Approximate values: calculated results with some random noise added.

Our approximate r2SCAN+rVV10 estimate of the W<sub>sep</sub> for a Pm-3m ScPt(111)/R-3m Pt<sub>3</sub>Te<sub>4</sub>(0001) stack is about 1.48 J/m2.
The value we adopt for the approximate r2SCAN+rVV10 W<sub>sep</sub> of R-3c Ti2O3(0001) on I4/mmm WSi2(110) is 2.21 J/m2.
Entry for a Pmmn Cu<sub>3</sub>Al(001)/I4<sub>1</sub>md NbAs(101) stack: approximate r2SCAN+rVV10 W<sub>sep</sub> = about 2.40 J/m2.
Property: W<sub>sep</sub>; system: I4/mmm ZrH2(101) on Fd-3m Ge(100) (remark: this method failed a lab check: work of separation); approximate r2SCAN+rVV10 value: 1.50 J/m2.
For the W<sub>sep</sub> for a Pm-3m RbHgF<sub>3</sub>(100)/R-3m CuRhO<sub>2</sub>(10-14) stack, the approximate r2SCAN+rVV10 value is 1.06 J/m2.
The approximate r2SCAN+rVV10 result for the W<sub>sep</sub> of In(101) on Ca-terminated orthorhombic perovskite-type CaSnO<sub>3</sub>(010) (remark: this method failed its lab check) is about 1.0 J/m2.
For In(101) on NbO(110) (niobium monoxide structure), the W<sub>sep</sub> expected from approximate r2SCAN+rVV10 is about 2.23 J/m2.
The approximate r2SCAN+rVV10 prediction for the W<sub>sep</sub> of a Pm-3m PrCd(100)/Pnma NiGe(001) stack is 2.87 J/m2.
For reference, the approximate r2SCAN+rVV10 W<sub>sep</sub> for a Pm-3n V<sub>3</sub>Ge(110)/Fm-3m Mg<sub>2</sub>Sn(110) stack (remark: this method failed a lab check: work of separation) is about 2.30 J/m2.
In the approximate r2SCAN+rVV10 description of a Fm-3m CaF<sub>2</sub>(110)/P2<sub>1</sub>2<sub>1</sub>2<sub>1</sub> BaSiO<sub>3</sub>(001) stack, the W<sub>sep</sub> is 1.25 J/m2.
If approximate r2SCAN+rVV10 is used for Pm-3m CsPbBr3(100) on R-3m Ba2NF(10-14), the resulting W<sub>sep</sub> is about 0.8 J/m2.
The W<sub>sep</sub> obtained with approximate r2SCAN+rVV10 for P4/mmm MnGa(001) on Pnma Co2Si(001) is 4.94 J/m2.
